Formula	Symmetry	Case	Functional	Tensile surface stress averaged over directions [N/m]
W6SbCl17	C2	(100) surface	ML-r2SCAN+U+rVV10	0.01
(111) monoclinic CoMo₂Pt₈ surface	C2/m	-	ML-r2SCAN	2.91